ML estimates for materials that may not exist:

[ML-r²SCAN] CaMo13P9 (#187): shear modulus = 111 GPa
[ML-r²SCAN] crystalline Ru3Ir on amorphous HfO2 with 2 O/nm² between them (remark: a learned potential made the glass; this method failed a lab check): effective work function = 4.92 eV